A fitted model's guesses for real and hypothetical materials

ML-r2SCAN meta-GGA predicts that a PtSeI(100) slab (P42/mmc, No. 131) has an adsorption energy of H by r2SCAN of 0.1 eV.
ML-r2SCAN meta-GGA gives a TiMo2In2P2(11-20) slab (P63/mmc, No. 194) an adsorption energy of O by r2SCAN of -1.7 eV.
ML-r2SCAN meta-GGA gives a Hf2PNSe(10-1) slab (P21/m, No. 11) an adsorption energy of O by r2SCAN of -0.4 eV.
an ML model of the study of adsorption in HSE06+D4 (starting from r2SCAN's structures) predicts that a Mg3Ti9Mn12Nb8(001) slab (P4mm, No. 99) has an adsorption energy of H by HSE06+D4 of -0.5 eV.
ML-RPBE predicts that an YZn2As2(001) slab (I4/mmm, No. 139) has an adsorption energy of OH by RPBE of -0.7 eV.
an ML model of the study of adsorption in HSE06 (starting from r2SCAN's structures) gives an YTiGa4(10-1) slab (P21/m, No. 11) an adsorption energy of F by HSE06 of -1.7 eV.
ML-r2SCAN meta-GGA gives a MoFe2(10-10) slab (P63/mmc, No. 194) an adsorption energy of F by r2SCAN of -1.7 eV.
ML-RPBE gives the (100) surface of Sr2Sc2Se5 (P-1) an adsorption energy of CO by RPBE of -0.4 eV.
ML-RPBE predicts that the (10-10) surface of CaCdSeS (P3m1) has an adsorption energy of OH by RPBE of 0.8 eV.
ML-RPBE gives the (001) surface of Pd6B (C2/c) an adsorption energy of CO by RPBE of -1.5 eV.
ML-RPBE predicts that the (110) face of germanium carbide (GeC) (Fm-3m, No. 225) has an adsorption energy of N by RPBE of 0.3 eV.
ML-RPBE gives an ordered Hf0.75Ti0.25C(100) slab (Pm-3m, No. 221) an adsorption energy of H by RPBE of -0.5 eV.
ML-r2SCAN meta-GGA predicts that the (10-10) face of niobium gallium carbide (Nb2GaC) (P63/mmc, No. 194) has an adsorption energy of F by r2SCAN of -1.9 eV.
ML-r2SCAN meta-GGA gives a Zr6GeTe2(10-10) slab (P-62m, No. 189) an adsorption energy of H2O by r2SCAN of -1.2 eV.
ML-RPBE predicts that a L12 Ni3Cu(110) slab has an adsorption energy of C by RPBE of 1.8 eV.
an ML model of the study of adsorption in HSE06 (starting from r2SCAN's structures) gives a TbNiGe(101) slab (Pnma, No. 62) an adsorption energy of S by HSE06 of -2.6 eV.
ML-RPBE predicts that a Ho4NiRh3(012) slab (Pmmm, No. 47) has an adsorption energy of H by RPBE of -0.7 eV.
ML-RPBE gives a FePdSi(210) slab (Pnma, No. 62) an adsorption energy of Cl by RPBE of -0.9 eV.
an ML model of the study of adsorption in HSE06 (starting from r2SCAN+rVV10's structures) predicts that a Sc3CuAu2In3(10-10) slab (P-62m, No. 189) has an adsorption energy of CO by HSE06 of -1.6 eV.
ML-RPBE predicts that a Cs2CdGeTe3Se(010) slab (Cm, No. 8) has an adsorption energy of OOH by RPBE of 3.8 eV.
ML-RPBE predicts that an YbZnGaSi2(10-11) slab (P3m1, No. 156) has an adsorption energy of H by RPBE of -0.2 eV.
an ML model of the study of adsorption in HSE06 (starting from r2SCAN's structures) gives the (103) surface of ZnTa2 (I4/mmm) an adsorption energy of H by HSE06 of -1.2 eV.
ML-RPBE gives a Hf2TcIn(001) slab (P4/mmm, No. 123) an adsorption energy of H by RPBE of -0.6 eV.
ML-RPBE predicts that a NaGa7Sb18Te7Se7(11-21) slab (P-6, No. 174) has an adsorption energy of N by RPBE of 1.1 eV.